Estimates only: a machine-learned model predicted what each named method would give, and no value below is a calculation or measurement. Some random noise has been added.

Within ML-estimated HSE06, the binding energy (separated minus paired, all defects neutral) for a pair of adjacent defects in In0.5Ga0.5As, with In and Ga in alternate (001) planes (the real alloy is mostly random) comprising the Ni_In substitutional defect and one Ti atom in an interstitial position comes to 1.76 eV.
Evaluating the pair binding energy for vanadium at an interstitial site paired with an extra W atom between lattice sites at nearest-neighbour distance in 4H-SiC (remark: all defects neutral) with ML-estimated HSE06 gives 2.8 eV.
For Al3Sc(111) on α-cristobalite-type SiO2(001) with N at a coverage of 2/3 ML trapped beneath the film (remark: this method failed a lab check: a work of adhesion's change between two substrates), the relaxed film-substrate work of separation at the ML-estimated r2SCAN+rVV10 level of theory is 2.8 J/m2.
With ML-estimated HSE06, the incremental interstitial binding energy for an extra Pd atom between lattice sites attached to a vacancy with two N on neighbouring lattice sites in silicon (remark: all defects neutral) is about 2.4 eV.
